Machine-learning estimates, not calculations

According to ML-estimated HSE, Nb on C's site next to vanadium (V, which isn't a vacancy) on Si's site in 4H-SiC (space group P63mc) has a binding energy (positive if they attract) (Nb_C(+1) + vanadium_Si(-1) → Nb_C–vanadium_Si(0)) of 1.4 eV.